Estimates for ideal, clean interfaces

orthorhombic Zr3AlN(001) on a tetragonal Nb5Ge3(211) substrate
functional: surrogate r2SCAN+rVV10
separation work: 3.2 J/m^2

P4/nmm TaMoN(001) on Fd-3m ZnGa2O4(100)
functional: surrogate r2SCAN+rVV10
remark: this method failed a lab check: work of separation
separation work: 2.57 J/m^2

fcc Cu(100) on a tetragonal CuAu(101) substrate
functional: surrogate r2SCAN+rVV10
separation work: 3.21 J/m^2

NiAl(110) on top of diamond-structured C(001)
functional: surrogate r2SCAN+rVV10
remark: this method failed its lab check
ideal work of separation (W_sep): 3.41 J/m^2

Rh(111) on top of ε-TaN-structured TaN(11−20)
functional: surrogate r2SCAN+rVV10
remark: this method has passed no lab check, and failed one on pairs that react
ideal work of separation (W_sep): 2.95 J/m^2

fluorite CaF2(111) on a monoclinic HfSe3(10-1) substrate
functional: surrogate r2SCAN+rVV10
separation work: 0.44 J/m^2

Fm-3m VN(100) on P63/mmc Hf2S(0001)
functional: surrogate r2SCAN+rVV10
separation work: 3.92 J/m^2

tetragonal SrGa4(112) on a rock-salt LiF(100) substrate
functional: surrogate r2SCAN+rVV10
remark: this method failed a lab check: work of separation
separation work: 0.43 J/m^2

tetragonal Nb4O5(100) on an orthorhombic ZrGeTe4(010) substrate
functional: surrogate r2SCAN+rVV10
remark: this method failed a lab check: work of separation
separation work: 1.62 J/m^2

hexagonal Nb3S4(10-10) on a tetragonal Sn(101) substrate
functional: surrogate r2SCAN+rVV10
separation work: 1.45 J/m^2

P6/mmm LaZn5(11-21) on Pnma Ca2Si(001)
functional: surrogate r2SCAN+rVV10
remark: this method failed a lab check: work of separation
separation work: 1.68 J/m^2

orthorhombic Rh2S3(001) on an orthorhombic Zn2SnO4(010) [spinel (110)] substrate
functional: surrogate r2SCAN+rVV10
separation work: 1.56 J/m^2

cubic Mg2Ge(110) on a cubic Si(110) substrate
functional: surrogate r2SCAN+rVV10
separation work: 1.88 J/m^2

rhombohedral RbTbSe2(10-14) on a rhombohedral RbSmSe2(10-14) substrate
functional: surrogate r2SCAN+rVV10
separation work: 1.05 J/m^2

L21 Co2MnAl(111) on a zinc-blende BeTe(111)A substrate
functional: surrogate r2SCAN+rVV10
remark: this method failed a lab check: work of separation
separation work: 2.37 J/m^2

anti-ThCr2Si2-type La2BiO2(101) on a cubic LiBr(100) substrate
functional: surrogate r2SCAN+rVV10
remark: this method failed a lab check: work of separation
separation work: 0.69 J/m^2